Within ML-DFT (r2SCAN), the (110) surface plane of orthorhombic Al1 La3 S6 (Cmc2₁) is found to have an IP of 5.2 eV.

Within ML-DFT (r2SCAN), a neutral fluorine monovacancy in cubic F2 O1 Ti8 (Fm3̄m) (F-rich chemical potentials) is found to have a defect formation enthalpy ΔH_f of 4.6 eV.

Within ML-r2SCAN+U+rVV10, the (100) surface plane of orthorhombic Mg1 O6 W2 (Pmn2₁) is found to have a γ_surf of 1.4 J/m².

Within ML-DFT (r2SCAN), the (01-11) surface of IrCo3Ag2 (P-3m1) is found to have a work function of 4.5 eV.

Within ML-r2SCAN+rVV10, Os(0001) on B-ended HfB2(0001) (aluminium diboride structure) (remark: this method failed a lab check) is found to have a work of separation W_sep of 5.3 J/m².

Within ML-DFT (r2SCAN), the (001) surface of CaCu2GeS4 (I-42m) is found to have an IP of 5.5 eV.

F-43m CdS(110) on P21/c SrBiO3(011) was studied in ML-r2SCAN+rVV10 with HSE06 band edges, where its band offset VBM(CdS) − VBM(SrBiO₃) equals -0.6 eV.

the aluminum(111)/trigonal silica(101̄0) interface was studied in ML-r2SCAN+rVV10 (remark: this method failed a lab check), where its work of separation W_sep equals 2.1 J/m².

Within ML-DFT (r2SCAN), the (0001) surface of BaSr5SiP3 (P-3m1) is found to have a γ_surf of 0.4 J/m².

tetragonal Al4 Ca4 Cu1 Ir2 (P4/mmm) was studied in ML-DFT (PBEsol), where its incompressibility equals 62 GPa.

The (111) surface plane of orthorhombic B4 Mo1 Y1 (Pbam) (from the bulk band edges) was studied in ML-hybrid DFT (HSE06), where its IP equals 4.1 eV.

Within ML-DFT (r2SCAN), monoclinic Ac2 Ca1 Cd1 O12 Os2 (C2/m) is found to have an ω_p of 0.5 eV.

Within ML-DFT (r2SCAN), tetragonal Ba7 Ge3 Na3 Si10 (I4̄) is found to have a room-temperature resistivity of 179 μΩ cm.

the lutetium oxide (110)/SiGe(110) heterointerface, fit 2 was studied in ML-r2SCAN+rVV10 with HSE06 band edges, where its band offset VBM(Lu₂O₃) − VBM(SiGe) equals -3.8 eV.

Within ML-DFT (r2SCAN), the (121) surface plane of monoclinic Hf3 O8 Sn1 (P2/c) is found to have an IP of 7.0 eV.

Within ML-r2SCAN+rVV10, the tetragonal germanium dioxide (100)/yttrium oxide (110) interface (remark: this method failed a lab check) is found to have a work of separation W_sep of 1.0 J/m².

triclinic Pt1 Sb15 Si16 Te48 (P1) was studied in ML-r2SCAN+rVV10, where its incompressibility equals 25 GPa.

Within an ML model of a dielectric-dependent hybrid + SOC, a lead titanate/barium stannate heterostructure, coherently strained to (001)-oriented AgTa₀.₇₅Nb₀.₂₅O₃ (remark: this method failed a lab check) is found to have a band offset CBM(BaSnO₃) − CBM(PbTiO₃) of -0.4 eV.

Within ML-HSE06 + SOC, an In₀.₃₁₂₅Ga₀.₆₈₇₅P₀.₈₇₅Sb₀.₁₂₅/Cd₀.₉₃₇₅Mg₀.₀₆₂₅Se₀.₈₁₂₅Te₀.₁₈₇₅ heterostructure, coherently strained to (001)-oriented GaP (remark: this method failed a lab check) is found to have a band offset VBM(In₀.₃₁₂₅Ga₀.₆₈₇₅P₀.₈₇₅Sb₀.₁₂₅) − VBM(Cd₀.₉₃₇₅Mg₀.₀₆₂₅Se₀.₈₁₂₅Te₀.₁₈₇₅) of 0.2 eV.

Within ML-r2SCAN+rVV10 with HSE06 band edges, the silver aluminum telluride (110)/calcium fluoride (110) heterointerface, fit 2 is found to have a band offset VBM(AgAlTe₂) − VBM(CaF₂) of 5.4 eV.

amorphous (Ta₂O₅)₀.₇₃₁(Ga₂O₃)₀.₁₂(SiO₂)₀.₁₄₈ was studied in ML-r2SCAN+rVV10 (remark: a learned potential made the glass), where its density ρ equals 6.8 g cm⁻³.

Within ML-hybrid DFT (HSE06), triclinic C₈H₁₂N₂O₅ (P1̄) is found to have a predicted energy band gap of 4.5 eV.

Within ML-DFT (r2SCAN), rhombohedral Mo3 O16 Sb1 Sn3 V1 (R3c) (temperature: 300 K) is found to have a κ_L (isotopically pure) of 1.0 W/(m K).

amorphous (SrO)₀.₄₄(SiO₂)₀.₃₅(ZnO)₀.₂₁ was studied in ML-r2SCAN with HSE06's shift (remark: a learned potential made the glass; this method failed a lab check), where its predicted Tauc band gap equals 4.6 eV.